Estimates for ideal, clean interfaces

At the surrogate r2SCAN+rVV10 level, hexagonal NbAu2(10-10) on top of hexagonal titanium(0001) shows a work of separation of 4.65 J/m².